For SmYbS3 (space group Pnma), the room-temperature ML-estimated band gap is 1.84 electronvolts.
As discussed, the ML-estimated E_g of Hf0.96Sn0.04O2 is 5.10 electronvolts.
Under ambient conditions, Cd0.9991SeV0.0009 [P63mc] has an ML-estimated band gap of 1.55 electronvolts.
Product: La4Gd2SiI2O10
ML-estimated bandgap: 5.27 electron volts